# Output of a DFT surrogate for real and hypothetical materials (not first-principles results)

ML-r2SCAN predicts that V8Cr8Fe8Mo7Ru in Cm has an intensity reflection coefficient at 650 nm of 60.2 %. ML-r2SCAN gives Cu8IrNi2Pt3Zn4 in Cm, no. 8 an intensity reflection coefficient at 650 nm of 65.0 %. ML-r2SCAN predicts that Ag3Ir4LaY2 in P-4m2, no. 115 has an intensity reflection coefficient at 650 nm of 58.2 %. ML-r2SCAN predicts that Zr2Rh3Pd3 in Pmmm has an intensity reflection coefficient at 650 nm of 51.3 %.